Within ML-r2SCAN+rVV10, Cs2HfMgAl3Ag3S10 [P1] is found to have an estimated minimum direct band gap of 2.65 eV. Ge$_2$Br$_3$Cl [C2/m] was studied in ML-r2SCAN+rVV10, where its estimated minimum direct band gap equals 2.65 eV. Ta$_2$CoNi$_5$As$_5$O$_{20}$ [C2] was studied in ML-r2SCAN+U, where its estimated minimum direct band gap equals 2.67 eV. Si$_3$As$_2$S$_3$ [P1] was studied in ML-r2SCAN+rVV10, where its estimated minimum direct band gap equals 1.88 eV.